The ML-estimated band gap of Dy2SiN2O8 (Pbcn) (room temperature) is 4.62 eV.